Learned estimates of DFT results (not simulated directly).

compound, functional, remark, result
SrHf0.5Ti0.5O3/YSc0.5Lu0.5O3 on LaAl0.5Ga0.5O3(001), an ML model of a dielectric-dependent hybrid + SOC, this method failed a lab check, barrier height for electrons going from SrHf0.5Ti0.5O3 to YSc0.5Lu0.5O3 2.47 eV
Sr0.5Ca0.5SnO3/strontium zirconate heterostructure (substrate: PrScO3(001)), an ML model of a dielectric-dependent hybrid + SOC, this method failed a lab check, barrier height for electrons going from Sr0.5Ca0.5SnO3 to SrZrO3 1.58 eV
β-Al1.25In0.25Ga0.5O3/β-Al1.5In0.25Ga0.25O3 heterostructure (substrate: β-Ga2O3(001)), an ML model of a dielectric-dependent hybrid + SOC, this method failed a lab check, barrier height for electrons going from β-Al1.25In0.25Ga0.5O3 to β-Al1.5In0.25Ga0.25O3 0.21 eV
β-Al0.75In0.5Ga0.75O3/β-AlGaO3 heterostructure (substrate: β-Al0.5Ga1.5O3(001)), an ML model of a dielectric-dependent hybrid + SOC, this method failed a lab check, barrier height for electrons going from β-Al0.75In0.5Ga0.75O3 to β-AlGaO3 0.94 eV
NaTaO3/K0.5Ag0.5Ta0.25Nb0.75O3 on KTaO3(001), an ML model of a dielectric-dependent hybrid + SOC, this method failed a lab check, barrier height for electrons going from NaTaO3 to K0.5Ag0.5Ta0.25Nb0.75O3 -0.83 eV
β-Ga2O3/β-Al1.5Ga0.5O3 heterostructure (substrate: β-Al0.25In0.25Ga1.5O3(010)), an ML model of a dielectric-dependent hybrid + SOC, this method failed a lab check, barrier height for electrons going from β-Ga2O3 to β-Al1.5Ga0.5O3 1.42 eV
lead metastannate/BaZr0.5Sn0.5O3 heterostructure (substrate: Ba0.5Pb0.5Zr0.5Sn0.5O3(001)), an ML model of a dielectric-dependent hybrid + SOC, this method failed a lab check, barrier height for electrons going from PbSnO3 to BaZr0.5Sn0.5O3 2.69 eV
strontium hafnate/LaSc0.75Lu0.25O3 heterostructure (substrate: KNb0.5Sb0.5O3(001)), an ML model of a dielectric-dependent hybrid + SOC, this method failed a lab check, barrier height for electrons going from SrHfO3 to LaSc0.75Lu0.25O3 0.52 eV
calcium stannate/Sr0.5Ca0.5SnO3 heterostructure (substrate: Ba0.5Pb0.5HfO3(001)), an ML model of a dielectric-dependent hybrid + SOC, this method failed a lab check, barrier height for electrons going from CaSnO3 to Sr0.5Ca0.5SnO3 -0.15 eV
lead metastannate/SrZr0.25Sn0.75O3 heterostructure (substrate: PbSnO3(001)), an ML model of a dielectric-dependent hybrid + SOC, this method failed a lab check, barrier height for electrons going from PbSnO3 to SrZr0.25Sn0.75O3 1.14 eV
BaTi0.5Ge0.5O3/potassium tantalate heterostructure (substrate: Ba0.5Pb0.5TiO3(001)), an ML model of a dielectric-dependent hybrid + SOC, this method failed a lab check, barrier height for electrons going from BaTi0.5Ge0.5O3 to KTaO3 -0.78 eV
β-Al1.5Ga0.5O3/β-Al0.25In0.5Ga1.25O3 heterostructure (substrate: β-Al0.25Ga1.75O3(010)), an ML model of a dielectric-dependent hybrid + SOC, this method failed a lab check, barrier height for electrons going from β-Al1.5Ga0.5O3 to β-Al0.25In0.5Ga1.25O3 -1.83 eV
K0.5Ag0.5NbO3/lead metastannate heterostructure (substrate: Ba0.5Sr0.5TiO3(001)), an ML model of a dielectric-dependent hybrid + SOC, this method failed a lab check, barrier height for electrons going from K0.5Ag0.5NbO3 to PbSnO3 0.64 eV
Ba0.5Pb0.5Zr0.5Ge0.5O3/lanthanum scandate heterostructure (substrate: K0.5Na0.5Ta0.25Nb0.75O3(001)), an ML model of a dielectric-dependent hybrid + SOC, this method failed a lab check, barrier height for electrons going from Ba0.5Pb0.5Zr0.5Ge0.5O3 to LaScO3 1.51 eV
lanthanum lutetium oxide/yttrium indium oxide heterostructure (substrate: CaZr0.5Hf0.5O3(001)), an ML model of a dielectric-dependent hybrid + SOC, this method failed a lab check, barrier height for electrons going from LaLuO3 to YInO3 -2.09 eV
β-AlGaO3/β-Al0.5In0.5GaO3 heterostructure (substrate: β-Al1.25Ga0.75O3(010)), an ML model of a dielectric-dependent hybrid + SOC, this method failed a lab check, barrier height for electrons going from β-AlGaO3 to β-Al0.5In0.5GaO3 -1.39 eV